Properties predicted by machine learning for real and hypothetical materials.

We ran ML-DFT-r2SCAN on Co₆₅Y₃₅ metallic glass (remark: a learned potential made the glass) and found that its density is 6.50 g/cm³.